Estimates, from a fitted model

ML-estimated electrical resistivity ρ [μΩ cm]
CsNi2As2 (cesium nickel arsenide) (I4/mmm) = 83
Cu2Ni3 = 6.8
Tm0.8Tb0.2Ge2Fe2 = 276
LuCo3Si4C2 = 76
NiLaSbO = 561
CoYPO = 138
TbAl2P2 (terbium aluminum phosphide) = 40.3
NbTlSe2 (niobium thallium selenide) (R-3m) = 228